Estimated by a model fitted to DFT

Crystal & System & Functional & Binding energy (positive if they attract) (between neutral defects) [eV] \\
\hline
Si & Te$_\text{Si}$–Co$_\text{i}$ pair & surrogate HSE06 & 0.45 \\